Surrogate-model predictions

estimated DFT-HSE06 predicts that H_i–Li_i in gallium mononitride has a pairing energy (p-type limit, EF = Ev, isolated defects minus complex) of -0.23 eV.
ML-predicted DFT-r2SCAN gives V_Zr-mediated In_Zr diffusion in tetragonal zirconium oxide (space group P42/nmc, no. 137) (net charge -5) a migration barrier of 2.7 eV.
ML-DFT-HSE06 gives Al on Si's site next to a vacancy of Si in diamond cubic Si (space group Fd-3m) a pairing energy (Al_Si′ + V_Si•• → (Al_Si-V_Si)•, isolated defects minus complex) of 1.73 eV.
ML-DFT-HSE06 gives Ca_In–Ca_In in bixbyite indium sesquioxide (space group Ia-3, no. 206) (remark: shallow levels aren't counted) an acceptor ionization energy (0/-) of 1.18 eV.
ML-estimated DFT-HSE06 predicts that Ta on Hf's site next to interstitial Ni in monoclinic HfO2 (space group P21/c) has a pairing energy (Ta_Hf′ + Ni_i× → (Ta_Hf-Ni_i)′, isolated defects minus complex) of 0.58 eV.
estimated DFT-HSE06 gives V_C–Mn_i in 4H-carborundum (space group P63mc, no. 186) (remark: shallow levels aren't counted) a (2+/+) CTL above the VBM of 0.8 eV.
ML-estimated DFT-HSE06 predicts that Ta_Cd–Zr_Cd in cadmium(II) telluride (remark: shallow levels aren't counted) has a (3+/+) CTL above the VBM of 1.14 eV.
estimated DFT-HSE06 gives B on Ge's site next to interstitial Fe in diamond-cubic Ge (space group Fd-3m) a pairing energy (B_Ge′ + Fe_i• → (B_Ge-Fe_i)×, isolated defects minus complex) of 0.47 eV.
ML-DFT-HSE06 predicts that B_N–Zr_B in h-boron nitride (space group P63/mmc, no. 194) (remark: shallow levels aren't counted) has a (+/0) CTL above the VBM of 2.05 eV.
ML-estimated DFT-HSE06 predicts that Sb on Al's site next to Y on Al's site in wurtzite AlN (space group P63mc) (remark: shallow levels aren't counted) has a (-/2-) CTL above the VBM of 5.29 eV.
estimated DFT-HSE06 gives Br diffusing interstitially in zincblende boron monoarsenide (space group F-43m, no. 216) (singly positive) a migration barrier of 1.78 eV.
surrogate DFT-HSE06 predicts that Nb_Zn–Zr_Zn in zinc monoxide has a pairing energy (n-type limit, EF = Ec, isolated defects minus complex) of -0.34 eV.
ML-DFT-HSE06 gives C on Al's site next to S on O's site in alpha-Al2O3 (space group R-3c) a pairing energy (neutral defects, isolated defects minus complex) of 1.99 eV.
ML-predicted DFT-HSE06 gives Nb_Si–Ti_Si in beta-trisilicon tetranitride (remark: shallow levels aren't counted) a (-/2-) CTL above the VBM of 4.78 eV.
estimated DFT-HSE06 gives Sb_W–Zr_W in 2H-tungsten(IV) selenide (space group P63/mmc, no. 194) a pairing energy (neutral defects, isolated defects minus complex) of 0.19 eV.
surrogate DFT-HSE06 gives As on Ga's site next to interstitial O in β-Ga2O3 (space group C2/m) a pairing energy (As_Ga•• + O_i× → (As_Ga-O_i)••, isolated defects minus complex) of 0.08 eV.
ML-estimated DFT-HSE06 predicts that O at an interstitial site complexed with vanadium at an interstitial site in zincblende SiGe (alloy in an ordered configuration) has a pairing energy (EF = Ev + Eg/2, isolated defects minus complex) of 0.64 eV.
surrogate DFT-HSE06 gives Cd on Zr's site next to Re on Zr's site in HfZrO4 (space group Pc) (an ordered alloy) (remark: shallow levels aren't counted) a (3+/2+) CTL above the VBM of 0.58 eV.
estimated DFT-r2SCAN gives Cr diffusing interstitially in α-quartz silicon(IV) oxide (space group P3221, no. 154) (triply positive) a migration barrier of 0.54 eV.
ML-estimated DFT-HSE06 predicts that La on Zr's site next to Ta on Si's site in ZrSiO4 (space group I41/amd) has a pairing energy (La_Zr× + Ta_Si• → (La_Zr-Ta_Si)•, isolated defects minus complex) of 0.16 eV.
ML-DFT-HSE06 gives Ba on Al's site next to interstitial N in zinc-blende AlAs (space group F-43m) (remark: shallow levels aren't counted) an acceptor ionization energy (0/-) of 1.16 eV.
estimated DFT-HSE06 gives Ag on Ga's site next to Se on P's site in zinc-blende GaP (space group F-43m) (remark: shallow levels aren't counted) an acceptor ionization energy (0/-) of 0.47 eV.
estimated DFT-HSE06 gives B_La–Li_La in rhombohedral lanthanum aluminum oxide (remark: shallow levels aren't counted) a (3+/2+) CTL above the VBM of 0.1 eV.
estimated DFT-r2SCAN gives Cl migration by the vacancy mechanism in Rh (space group Fm-3m) (fcc, on Rh's site, paired with a vacancy of Rh) a migration barrier of 1.25 eV.
ML-estimated DFT-HSE06 predicts that Cl_C–Mg_C in cubic carbon (space group Fd-3m, no. 227) has a pairing energy (neutral defects, isolated defects minus complex) of 6.83 eV.
surrogate DFT-HSE06 gives Ga on O's site next to Sc on Y's site in cubic Y2O3 (space group Ia-3) a pairing energy (n-type limit, EF = Ec, isolated defects minus complex) of 0.49 eV.
estimated DFT-HSE06 gives Br_O–C_O in hexagonal lanthanum(III) oxide (space group P-3m1, no. 164) (remark: shallow levels aren't counted) an acceptor ionization energy (0/-) of 3.49 eV.
ML-DFT-HSE06 predicts that Mg on Si's site next to Se on O's site in Si2N2O (space group Cmc21) (remark: shallow levels aren't counted) has a (-/2-) CTL above the VBM of 3.43 eV.
surrogate DFT-HSE06 predicts that La_Sr–Sn_Ti in tetragonal strontium titanium oxide has a pairing energy (neutral defects, isolated defects minus complex) of -0.18 eV.
ML-estimated DFT-HSE06 predicts that Ti on Ce's site next to Y on Ce's site in ceria (CeO2) (space group Fm-3m) (remark: shallow levels aren't counted) has a donor ionization energy (+/0) of 2.65 eV.
ML-predicted DFT-HSE06 predicts that As_Ca–H_i in cubic calcium difluoride (remark: shallow levels aren't counted) has a (2+/0) CTL above the VBM of 4.44 eV.
ML-estimated DFT-HSE06 gives Se_O–Si_Be in alpha-beryllium monoxide a pairing energy (Se_O× + Si_Be•• → (Se_O-Si_Be)••, isolated defects minus complex) of 0.41 eV.